# Predictions of a model fitted to DFT for known or invented materials (not calculations)

We ran ML-r2SCAN on Y3Pd2In4 (space group P-6) and found that its interband ε2 (2 eV) is 22.
We ran ML-r2SCAN+rVV10 on C6H14La2I8N2O4S2 (space group P2_1) and found that its hole density of states mass is 4 m_e.
When Al2MgGe2 (space group P-3m1) is calculated with ML-r2SCAN, the interband ε2 (0.5 eV) is 0.6.
When Ag2DyGaTe2Se2 (space group C2) is calculated with ML-r2SCAN+rVV10, the hydrostatic bulk modulus is 47 GPa.
When WNbCrO6 (space group P-31c) is calculated with ML-r2SCAN+U shifted to the HSE06 gap, the refractive index at 589 nm (across c) is 2.7.
We ran ML-r2SCAN on ZrSe2O8 (space group C2/c) (T = 300 K) and found that its median speed (heat carriers) is 2.3 km/s.
We ran ML-r2SCAN on Al8SbAs7 (space group F-43m) and found that its vibrational free energy (600 K) is -112 meV/atom.
We ran ML-r2SCAN on SnNi2Si (space group Fm-3m) and found that its reflectance (550 nm) is 58 %.
When RbTlF2 (space group C2/m) is calculated with ML-r2SCAN+SOC, the valence spin splitting coefficient α is 0.000 eV Å.
When amorphous Zn76Ge20Al4 oxide is calculated with ML-r2SCAN+rVV10 (remark: a learned potential made the glass), the mean coordination of the cations is 4.2.
We ran ML-r2SCAN+rVV10 on Ag2AlRb2PS7 (space group P2_1) and found that its hole mass (along c) is 3 m_e.
When ScSr5Co6C6 (space group P-4m2) is calculated with ML-r2SCAN, the lead of parallel spins over the best other order is -41 meV per magnetic atom.
We ran ML-r2SCAN shifted to the HSE06 gap+SOC on BiLaK2Se4 (space group P2/m) and found that its birefringence at 589 nm is 0.6.
We ran ML-r2SCAN on ZnCu2RhSn4 (space group P1) and found that its elastic constant (C33) is 131 GPa.
We ran ML-r2SCAN+rVV10 with HSE06 band edges on cubic LaH2 (110) deposited on tetragonal HfO2 (100) (remark: this method failed a lab check) and found that its hole barrier is 4.6 eV.
We ran ML-r2SCAN on Ag9Fe4Na3Se12 (space group Cm) and found that its estimated least direct gap slope with log volume is 0.9 eV.
When Co4ZrMgP4 (space group P4/mmm) is calculated with ML-r2SCAN, the interband ε2 (1 eV) is 28.
We ran ML-r2SCAN on Mn5GaB2 (space group I4/mcm) and found that its cohesive energy is 4.2 eV/atom.
We ran ML-r2SCAN on Ni3U2Si6 (space group Cmmm) and found that its states at Fermi level is 0.45 per eV per atom.
When CuAuY2Si4 (space group Pc) is calculated with ML-r2SCAN, the permittivity at 633 nm (ε1) is 2.
When Ca4GeSe5 (space group I4) is calculated with ML-r2SCAN+rVV10, the estimated least direct gap slope with log volume is 3.8 eV.
We ran ML-r2SCAN on Re2CeLi8SeS9 (space group C2) (T = 300 K) and found that its frequency below which heat is carried (50%) is 39 cm-1.
We ran ML-r2SCAN+rVV10 on EuK2Br2Cl2 (space group I4/mmm) and found that its electron mass (in the ab plane) is 0.4 m_e.
We ran ML-r2SCAN on InPdY (space group Imm2) and found that its interband ε2 (0.75 eV) is 37.